{"compound": "orthorhombic Zn2SnO4", "space_group": "#74", "system": "Li at the Zn position, in the growth that favours it most", "method": "ML-r2SCAN with HSE06 band edges", "remark": "further charges may be stable", "formation energy for E_F in the middle of the band gap [eV]": 0.95}